Estimates for ideal, clean interfaces

P-3m1 Pr2O3(0001) on P42/m La2Pd2O5(100) | surrogate r²SCAN+rVV10 | work of interfacial separation 1.32 J/m²
Pm-3m HfRu(110) on P4/mmm FeNi(101) | surrogate r²SCAN+rVV10 | work of interfacial separation 4.24 J/m²
Pnma Ca2Ge(100) on P-3m1 Er2O2Se(0001) | surrogate r²SCAN+rVV10 | work of interfacial separation 0.84 J/m²
C2/m NbTe2(20-1) on R-3m RbLaO2(0001) | surrogate r²SCAN+rVV10 (remark: this method failed a lab check: work of separation) | work of interfacial separation 0.38 J/m²
P63/mmc Re(0001) on P-6m2 WC(11-20) | surrogate r²SCAN+rVV10 | work of interfacial separation 5.17 J/m²
Fm-3m ScSe(100) on Fm-3m LaMg3(100) | surrogate r²SCAN+rVV10 | work of interfacial separation 1.08 J/m²
I4/mcm CuAl2(110) on Pm-3m SrMg(110) | surrogate r²SCAN+rVV10 | work of interfacial separation 1.81 J/m²
P63/mmc Pm(0001) on Im-3m Mo(111) | surrogate r²SCAN+rVV10 | work of interfacial separation 3.26 J/m²
I41/a SrWO4(001) on Fm-3m MgS(100) | surrogate r²SCAN+rVV10 | work of interfacial separation 0.99 J/m²
film of CuPd(110) on Al-ended Nb2AlC(0001) | surrogate r²SCAN+rVV10 (remark: this method has passed no lab check, and failed one on pairs that react) | work of separation (WoS) 4.25 J/m²
Fm-3m Al(110) on Fm-3m PtSn2(110) | surrogate r²SCAN+rVV10 | work of interfacial separation 1.54 J/m²
Pnma Ca3SiO(110) on P63/mmc MoSe2(0001) | surrogate r²SCAN+rVV10 | work of interfacial separation 0.65 J/m²
P63mc Ru7B3(0001) on Im-3m K(111) | surrogate r²SCAN+rVV10 | work of interfacial separation 1.58 J/m²
Pm-3n Nb3Au(111) on P42/mnm MoO2(100) | surrogate r²SCAN+rVV10 | work of interfacial separation 3.07 J/m²
F-43m CdSe(111)A on Pnma GeS(100) | surrogate r²SCAN+rVV10 | work of interfacial separation 0.35 J/m²
Fd-3m LaRh2(111) on Fm-3m ThN(111) | surrogate r²SCAN+rVV10 | work of interfacial separation 2.56 J/m²
Fm-3m NdSe(100) on P4/mmm MnPd(110) | surrogate r²SCAN+rVV10 | work of interfacial separation 1.87 J/m²
Fm-3m PbSe(111) on Fm-3m K2O(111) | surrogate r²SCAN+rVV10 | work of interfacial separation 0.87 J/m²
P63/mmc Ti(10-11) on Cmce Ga(111) | surrogate r²SCAN+rVV10 | work of interfacial separation 3.51 J/m²
film of La(001) on polar orthorhombic hafnia-type HfO2(100) | surrogate r²SCAN+rVV10 (remark: this method failed a lab check: a work of adhesion's change between two substrates) | work of separation (WoS) 1.83 J/m²
P-43m Cu3VS4(110) on P-4m2 Si3Ge(112) [diamond structure (110)] | surrogate r²SCAN+rVV10 | work of interfacial separation 1.25 J/m²
Pm-3m FeNi3(100) on Pm-3m CsPbCl3(100) | surrogate r²SCAN+rVV10 (remark: this method failed a lab check: work of separation) | work of interfacial separation 1.28 J/m²
P6/mmm SrAg5(10-10) on I-42d CuBS2(101) | surrogate r²SCAN+rVV10 (remark: this method failed a lab check: work of separation) | work of interfacial separation 1.74 J/m²
Fm-3m Au(100) on I-42d CdSnP2(110) | surrogate r²SCAN+rVV10 (remark: this method failed a lab check: work of separation) | work of interfacial separation 1.58 J/m²
P21/m TiS3(001) on Pnma LaInO3(001) | surrogate r²SCAN+rVV10 | work of interfacial separation 0.57 J/m²
Fm-3m TaC(100) on R-3m PtCoO2(11-20) | surrogate r²SCAN+rVV10 | work of interfacial separation 2.21 J/m²
R-3 ZnSnF6(01-12) on R-3 CaPdF6(01-12) | surrogate r²SCAN+rVV10 | work of interfacial separation 0.88 J/m²
P-6m2 WC(10-11) on R-3m NaInS2(10-11) | surrogate r²SCAN+rVV10 (remark: this method failed a lab check: work of separation) | work of interfacial separation 1.61 J/m²
film of Al3Sc(111) on V2C(110) | surrogate r²SCAN+rVV10 (remark: this method has passed no lab check, and failed one on pairs that react) | work of separation (WoS) 3.27 J/m²
Fm-3m CoSi2(110) on P3121 IrGe4(10-11) | surrogate r²SCAN+rVV10 | work of interfacial separation 2.23 J/m²
Pm-3m HfRu(100) on Amm2 BaTiO3(100) | surrogate r²SCAN+rVV10 (remark: this method failed a lab check: work of separation) | work of interfacial separation 2.87 J/m²
P63/mmc Dy(10-10) on P63/mmc Ti2GaN(10-11) | surrogate r²SCAN+rVV10 | work of interfacial separation 2.71 J/m²